Predictions of a model fitted to DFT for real and hypothetical materials (not simulated directly):

ML-r²SCAN run on KNaYNbO5 [#129], at 300 K finished: median heat-carrier speed = 2.81 km s⁻¹